Learned estimates of DFT results for possibly hypothetical materials (not simulated directly):

When BaV(SO4)2 in #148 (T/K = 300) is calculated with ML-r2SCAN+U, the phonon thermal conductivity of the isotopically pure crystal is 3.10 W/(m·K).

We ran ML-r2SCAN+rVV10 on Y3CuTe5 in Cm and found that its average lattice thermal conductivity κL at 300 K without isotope scattering (Boltzmann transport equation, r2SCAN) is 1.98 W/(m·K).

We ran ML-DFT-r2SCAN on Sm2Zn2GeO7 in #113 (T/K = 300) and found that its phonon thermal conductivity of the isotopically pure crystal is 3.06 W/(m·K).

We ran ML-DFT-r2SCAN on BaLaAlHfO6 in #146 and found that its average lattice thermal conductivity κL at 300 K without isotope scattering (Boltzmann transport equation, r2SCAN) is 4.2 W/(m·K).

We ran ML-r2SCAN+rVV10 on K2SrCeSe4 in P2/m (at 300 K) and found that its phonon thermal conductivity of the isotopically pure crystal is 2.94 W/(m·K).

When K3BeSi7P11 in #166 is calculated with ML-DFT-r2SCAN, the average lattice thermal conductivity κL at 300 K without isotope scattering (Boltzmann transport equation, r2SCAN) is 2.31 W/(m·K).

We ran ML-DFT-r2SCAN on Mn(TeO4)2 in #62 and found that its average lattice thermal conductivity κL at 300 K without isotope scattering (Boltzmann transport equation, r2SCAN) is 11.2 W/(m·K).

When GdAlTeO6 in #221 (temperature: 300) is calculated with ML-DFT-r2SCAN, the average lattice thermal conductivity κL at 300 K without isotope scattering (Boltzmann transport equation, r2SCAN) is 12.8 W/(m·K).

We ran ML-DFT-r2SCAN on LiScIrP in F-43m (at 300 K) and found that its phonon thermal conductivity of the isotopically pure crystal is 5.1 W/(m·K).

When Tl2ZnSiSe4 in P-1 is calculated with ML-DFT-r2SCAN, the average lattice thermal conductivity κL at 300 K without isotope scattering (Boltzmann transport equation, r2SCAN) is 0.35 W/(m·K).

When Ca2(CN2)F2 in #2 (T/K = 300) is calculated with ML-DFT-r2SCAN, the phonon thermal conductivity of the isotopically pure crystal is 4.9 W/(m·K).

We ran ML-r2SCAN+U on Ca2InVO5 in #8 (T/K = 300) and found that its phonon thermal conductivity of the isotopically pure crystal is 3.6 W/(m·K).